Machine-learning estimates, not calculations

ZnS in F-43m, vanadium migration by the interstitial mechanism, zinc-blende, charge +1 by ML-r²SCAN -> migration barrier 1.05 eV
monoclinic ZrO2 in P2_1/c, C interstitial migration, q = 0 by ML-predicted r²SCAN -> migration barrier 2.04 eV
Al2O3 in C2/m, Fe migration by the vacancy mechanism, θ-phase, on Al's site, paired with a vacancy of Al, charge -2 by ML-estimated HSE06 -> migration barrier 2.68 eV
zinc-blende InP in F-43m, diffusion of P-site Te via P vacancies, q = +2 by ML-r²SCAN -> migration barrier 2.56 eV
zinc-blende GaAs in F-43m, Be interstitial migration, q = 0 by ML-estimated r²SCAN -> migration barrier 0.87 eV
AlN in P63mc, Sr migration by the vacancy mechanism, wurtzite, on Al's site, paired with a vacancy of Al, charge -4 by estimated r²SCAN -> migration barrier 2.93 eV
α-quartz GeO2 in P3_121, diffusion of O-site Se via O vacancies, q = +2 by ML-estimated HSE06 -> migration barrier 2.97 eV
rock-salt MgO in Fm-3m, Ti interstitial migration, q = +3 by surrogate r²SCAN -> migration barrier 1.62 eV
GaSb in F-43m, P migration by the interstitial mechanism, zinc-blende, charge +1 by ML-predicted HSE06 -> migration barrier 0.65 eV
orthorhombic YF3 in Pnma, diffusion of F-site As via F vacancies, q = +1 by estimated r²SCAN -> migration barrier 1.35 eV
bixbyite Sc2O3 in Ia-3, Sb interstitial migration, q = -1 by ML-HSE06 -> migration barrier 1.13 eV
SnO2 in P42/mnm, Fe migration by the interstitial mechanism, rutile, charge +2 by estimated r²SCAN -> migration barrier 0.64 eV
fluorite-type NiSi2 in Fm-3m, F interstitial migration by ML-r²SCAN -> migration barrier 0.72 eV
HfSiO4 in I41/amd, Mo migration by the interstitial mechanism, zircon-type, charge +6 by ML-estimated r²SCAN -> migration barrier 1.43 eV
zinc-blende ZnTe in F-43m, Fe interstitial migration, q = +2 by ML-predicted r²SCAN -> migration barrier 0.55 eV
zinc-blende CdTe in F-43m, diffusion of Cd-site Sb via Cd vacancies, q = -1 by estimated HSE06 -> migration barrier 1.4 eV
SiC in P63mc, Mo migration by the vacancy mechanism, 4H, on Si's site, paired with a vacancy of Si, charge -2 by ML-predicted r²SCAN -> migration barrier 3.81 eV
fluorite-type CaF2 in Fm-3m, Hf interstitial migration, q = 0 by ML-r²SCAN -> migration barrier 1.37 eV
BAs in F-43m, Ti migration by the interstitial mechanism, zinc-blende, charge +3 by ML-predicted r²SCAN -> migration barrier 2.6 eV
C in Fd-3m, Fe migration by the interstitial mechanism, diamond-cubic, charge +1 by ML-estimated r²SCAN -> migration barrier 1.23 eV
hexagonal La2O3 in P-3m1, Re interstitial migration, q = -1 by ML-estimated r²SCAN -> migration barrier 1.49 eV
GaN in P63mc, Ta migration by the interstitial mechanism, wurtzite, charge 0 by estimated r²SCAN -> migration barrier 1.23 eV
ordered crystalline InGaZnO4 in P2/m, H interstitial migration, q = -1 by estimated r²SCAN -> migration barrier 0.96 eV
bulk 2H-MoS2 in P6_3/mmc, H interstitial migration, q = +1 by estimated HSE06 -> migration barrier 0.58 eV
rutile TiO2 in P4_2/mnm, F interstitial migration, q = +1 by surrogate r²SCAN -> migration barrier 1.51 eV
zinc-blende ZnSe in F-43m, diffusion of Zn-site C via Zn vacancies, q = 0 by surrogate r²SCAN -> migration barrier 2.54 eV
WC-type TaN in P-6m2, diffusion of Ta-site Sn via Ta vacancies by surrogate r²SCAN -> migration barrier 3.54 eV
diamond-cubic Ge in Fd-3m, P interstitial migration, q = +1 by ML-predicted HSE06 -> migration barrier 0.44 eV
zircon-type ZrSiO4 in I4_1/amd, Se interstitial migration, q = +1 by ML-r²SCAN -> migration barrier 0.57 eV
zinc-blende BN in F-43m, Ge interstitial migration, q = +2 by estimated r²SCAN -> migration barrier 2.64 eV
LiTaO3 in R3c, Au migration by the interstitial mechanism, rhombohedral, charge +1 by ML-HSE06 -> migration barrier 1.45 eV
ordered zinc-blende SiGe in F-43m, Co interstitial migration, q = 0 by estimated r²SCAN -> migration barrier 0.38 eV